trigonal SrMnCr2O8 (space group P-3m1) / ML-r2SCAN+U (remark: without LO-TO splitting) / maximum zone-center phonon frequency (no LO-TO splitting): 974 cm-1
monoclinic Sr5LaO6 (space group C2/m) / ML-DFT-r2SCAN (remark: without LO-TO splitting) / maximum zone-center phonon frequency (no LO-TO splitting): 415 cm-1
cubic InTi4S8 (space group F-43m) / ML-r2SCAN+rVV10 (remark: without LO-TO splitting) / maximum zone-center phonon frequency (no LO-TO splitting): 396 cm-1
monoclinic Zr2NiAs (space group P2_1/m) / ML-DFT-r2SCAN (remark: without LO-TO splitting) / maximum zone-center phonon frequency (no LO-TO splitting): 269 cm-1
orthorhombic CuBi2Te3H6Cl21 (space group C222_1) / ML-r2SCAN+rVV10 (remark: without LO-TO splitting) / maximum zone-center phonon frequency (no LO-TO splitting): 2288 cm-1
tetragonal HoAgSe2 (space group P4_32_12) / ML-r2SCANh (remark: without LO-TO splitting) / maximum zone-center phonon frequency (no LO-TO splitting): 204 cm-1
La2Cu2O5 (space group P42/m) / ML-DFT-r2SCAN (remark: without LO-TO splitting) / maximum zone-center phonon frequency (no LO-TO splitting): 566 cm-1
monoclinic GePd(WO4)2 (space group C2/m) / ML-DFT-r2SCAN (remark: without LO-TO splitting) / maximum zone-center phonon frequency (no LO-TO splitting): 916 cm-1
Fr2CsICl2O12 (space group P-1) / ML-DFT-r2SCAN (remark: without LO-TO splitting) / maximum zone-center phonon frequency (no LO-TO splitting): 1098 cm-1
cubic ordered K2Te0.5S0.5 (space group Fm-3m) / ML-DFT-r2SCAN (remark: without LO-TO splitting) / maximum zone-center phonon frequency (no LO-TO splitting): 176 cm-1
orthorhombic ordered MgTe0.25Se0.75 (space group Pmm2) / ML-B3LYP (remark: without LO-TO splitting) / maximum zone-center phonon frequency (no LO-TO splitting): 306 cm-1
orthorhombic Sr4Mo4O11 (space group Pba2) / ML-r2SCANh (remark: without LO-TO splitting) / maximum zone-center phonon frequency (no LO-TO splitting): 769 cm-1